Y2Be2Ge2Bi4O15 [C2], at 300 K; ML-r2SCAN; lattice thermal conductivity 1.3 W/(m K)
W6PoSe6S5 [P31m], at 300 K; ML-r2SCAN; lattice thermal conductivity 30 W/(m K)
BiZnBa2P [P2_1/m], at 300 K; ML-r²SCAN+rVV10; lattice thermal conductivity 1.6 W/(m K)
LaCs3O3 [P2_1/c], at 300 K; ML-r²SCAN+rVV10; lattice thermal conductivity 0.8 W/(m K)
NbLi3O4 [Pmn2_1], at 300 K; ML-r2SCAN; lattice thermal conductivity 13 W/(m K)
SnZnNa2Se4 [I-4], at 300 K; ML-r2SCAN; lattice thermal conductivity 1.0 W/(m K)
HgCdPS [R3m], at 300 K; ML-r2SCAN; lattice thermal conductivity 1.8 W/(m K)
V2Ce2Ba6GeS14 [Cm], at 300 K; ML-r²SCAN+rVV10; lattice thermal conductivity 1.1 W/(m K)
Na6(SO4)2BrF [Fm-3m], at 300 K; ML-r2SCAN; lattice thermal conductivity 1.5 W/(m K)
CrTeS4 [C2/m], at 300 K; ML-r²SCAN+rVV10; lattice thermal conductivity 13 W/(m K)
ZnCsCl3 [R-3m], at 300 K; ML-r²SCAN+U+rVV10; lattice thermal conductivity 0.7 W/(m K)
CuCaLiS2 [P3m1], at 300 K; ML-r2SCAN; lattice thermal conductivity 2.5 W/(m K)